Estimated by a model fitted to DFT

ML-predicted HSE06 hybrid DFT run on zincblende InP (F-43m), Mo hopping between interstitial positions, q=+3 finished: migration barrier = 1.78 eV
ML-HSE06 hybrid DFT run on C (Fd-3m), Al on C's site next to interstitial F finished: binding energy (positive if they attract) (Al_C(+1) + F_i(-1) → Al_C–F_i(0)) = 2.94 eV
ML-HSE06 hybrid DFT run on 4H-SiC (P63mc), Cl–O defect pair (ClC–OC) (remark: shallow levels aren't counted) finished: transition level above valence band (0/-1) = 2.83 eV
ML-estimated HSE06 hybrid DFT run on theta-Al2O3 (C2/m), Ca on Al's site next to Mg on Al's site (remark: shallow levels aren't counted) finished: transition level above valence band (-1/-2) = 1.7 eV
estimated HSE06 hybrid DFT run on GaSb-I, Ga–Mg defect pair (GaSb–MgGa) (remark: shallow levels aren't counted) finished: transition level above valence band (-2/-3) = 0.71 eV
ML-predicted HSE06 hybrid DFT run on InGaZnO4 (P2/m), Na–vacancy defect pair (NaGa–VGa), modeled as an ordered alloy finished: binding energy (positive if they attract) (Na_Ga(-2) + v_Ga(-2) → Na_Ga–v_Ga(-4)) = -0.85 eV
surrogate HSE06 hybrid DFT run on wurtzite AlN (P63mc), Fe–Zn defect pair (FeAl–ZnAl) (remark: shallow levels aren't counted) finished: transition level below conduction band (0/-1) = 4.45 eV
ML-estimated HSE06 hybrid DFT run on Si-I, Co–Co defect pair (Co_{i}–Co_{i}) finished: binding energy (positive if they attract) (Co_i(+1) + Co_i(+1) → Co_i–Co_i(+2)) = -0.26 eV
estimated HSE06 hybrid DFT run on hexagonal La2O3 (P-3m1), As–vacancy pair moving on the O sublattice, q=+1 finished: migration barrier = 1.83 eV
estimated HSE06 hybrid DFT run on m-ZrO2, Ge–W defect pair (GeZr–WZr) finished: binding energy (positive if they attract) (Ge_Zr(-2) + W_Zr(-1) → Ge_Zr–W_Zr(-3)) = -0.25 eV
ML-predicted HSE06 hybrid DFT run on zincblende Si0.5Ge0.5 (F-43m), As–Co defect pair (As_{Si}–Co_{i}), modeled as an ordered alloy finished: binding energy (positive if they attract) (As_Si(+1) + Co_i(0) + e⁻ → As_Si–Co_i(0)) = 0.26 eV
surrogate HSE06 hybrid DFT run on rutile TiO2, Lu–Ta defect pair (LuTi–TaTi) (remark: shallow levels aren't counted) finished: transition level above valence band (+1/0) = 0.34 eV
estimated HSE06 hybrid DFT run on MgO (Fm-3m), Al–Ba defect pair (AlMg–BaMg) (remark: shallow levels aren't counted) finished: transition level above valence band (+1/-1) = 6.47 eV
ML-estimated HSE06 hybrid DFT run on 2H-MoS2 (P63/mmc), La on Mo's site next to Mg on Mo's site (remark: shallow levels aren't counted) finished: transition level above valence band (0/-1) = 0.44 eV
surrogate HSE06 hybrid DFT run on BN (F-43m), Li–Y defect pair (LiB–YB) (remark: shallow levels aren't counted) finished: transition level above valence band (+1/0) = 0.65 eV
ML-predicted HSE06 hybrid DFT run on CuAu-I ordered In0.5Ga0.5As, Re–Sn defect pair (ReIn–SnIn), modeled as an ordered alloy (remark: shallow levels aren't counted) finished: transition level above valence band (+2/+1) = 0.3 eV
surrogate HSE06 hybrid DFT run on C-type Sc2O3, C–Cu defect pair (C_{O}–Cu_{i}) finished: binding energy (positive if they attract) (between neutral defects) = 3.43 eV
ML-HSE06 hybrid DFT run on bixbyite In2O3, In–Y defect pair (InO–YIn) finished: binding energy (positive if they attract) (between neutral defects) = 0.16 eV
ML-estimated r2SCAN meta-GGA run on rutile GeO2 (P42/mnm), B hopping between interstitial positions, q=+3 finished: migration barrier = 0.9 eV
surrogate r2SCAN meta-GGA run on rhombohedral YOF (R-3m), Au hopping between interstitial positions, q=+1 finished: migration barrier = 1.39 eV
ML-estimated HSE06 hybrid DFT run on zincblende ZnSe, N–O defect pair (NSe–OSe) finished: binding energy (positive if they attract) (N_Se(-1) + O_Se(0) → N_Se–O_Se(-1)) = 0.1 eV
ML-HSE06 hybrid DFT run on CdTe (F-43m), Ti migration by the interstitial mechanism, zinc-blende, charge 0 finished: migration barrier = 0.87 eV
estimated HSE06 hybrid DFT run on beta-Si3N4 (P63/m), O on N's site next to interstitial C finished: binding energy (positive if they attract) (O_N(+1) + C_i(-1) → O_N–C_i(0)) = 2.32 eV
surrogate r2SCAN meta-GGA run on orthorhombic Si2N2O (Cmc21), Cu hopping between interstitial positions, q=+2 finished: migration barrier = 0.43 eV
ML-estimated r2SCAN meta-GGA run on tetragonal SrTiO3 (I4/mcm), Cl–vacancy pair moving on the O sublattice, q=+1 finished: migration barrier = 1.94 eV
ML-estimated HSE06 hybrid DFT run on zincblende GaP, I–Y defect pair (IP–YGa) (remark: shallow levels aren't counted) finished: transition level below conduction band (+2/0) = 0.34 eV
surrogate r2SCAN meta-GGA run on SiO2 (P3221), Te migration by the interstitial mechanism, α-quartz, charge 0 finished: migration barrier = 0.61 eV
ML-predicted r2SCAN meta-GGA run on HfSiO4 (I41/amd), Br migration by the interstitial mechanism, zircon-type, charge +3 finished: migration barrier = 1.04 eV
surrogate HSE06 hybrid DFT run on polar orthorhombic HfO2 (Pca21), As–W defect pair (AsHf–WHf) finished: binding energy (positive if they attract) (between neutral defects) = 0.88 eV
ML-HSE06 hybrid DFT run on rhombohedral LaAlO3 (R-3c), Hf–Lu defect pair (HfAl–LuAl) (remark: shallow levels aren't counted) finished: transition level above valence band (+2/+1) = 0.19 eV
ML-predicted HSE06 hybrid DFT run on fluorite CeO2, As–Lu defect pair (AsCe–LuCe) (remark: shallow levels aren't counted) finished: transition level above valence band (+2/+1) = 0.69 eV
ML-predicted r2SCAN meta-GGA run on bixbyite Y2O3 (Ia-3), W–vacancy pair moving on the Y sublattice, q=0 finished: migration barrier = 3.29 eV